{"compound": "BaNiMo2O8", "space_group": "R-3", "method": "ML-r2SCAN+U", "F_vib including zero-point energy at 100 K [meV atom⁻¹]": 64.3}
{"compound": "LaPt2GaSe", "space_group": "Imm2", "method": "ML-r2SCAN", "Im ε_inter at ħω = 1 eV": 22.8}